Formula, Space group, Functional, Remark, Result
Ba24Mo7O48V, "P1, no. 1", ML-r²SCAN, -, hole mass 14 m_e
LiMgPdSn-type CoGaMnNi, -, ML-r²SCAN, without LO-TO splitting, top optical phonon 266 cm-1
Ca2Ga7LaMg8, "P-1, no. 2", ML-r²SCAN, -, energy of formation -0.3 eV/atom
"cubic PbSe(100) covered by cubic LaMg(100), fit 2", -, ML-r²SCAN+rVV10 with HSE06 band edges, this method failed a lab check, electron barrier -0.1 eV
AsF24Ir3Mo3Te, "R-3, no. 148", ML-r²SCAN+U and HSE06, -, electronic permittivity 3.1
BL NiTe, -, ML-r²SCAN+rVV10, this method failed a lab check, work of separation 0.61 J/m²
glassy Ga46As24Te30 (at.%), -, ML-r²SCAN+rVV10, a learned potential made the glass, formation energy -0.2 eV/atom
BiKO5S, "I-4, no. 82", ML-HSE06, -, predicted band gap 4.6 eV
melt-quenched amorphous W31Ta24Ni20P25 (at.%), -, ML-r²SCAN, a learned potential made the glass; the modulus is about 15% above a fully relaxed glass's, Young's modulus 198 GPa
BV, "Pnma, no. 62", ML-r²SCAN, -, plasma frequency 3.5 eV
melt-quenched amorphous Ni57Al27Co16 (at.%), -, ML-r²SCAN, a learned potential made the glass; the modulus is about 15% above a fully relaxed glass's, Young's modulus 131 GPa
glassy (HfO2)0.724(Al2O3)0.227(TiO2)0.049, -, ML-r²SCAN+rVV10, a learned potential made the glass, formation energy -3.5 eV/atom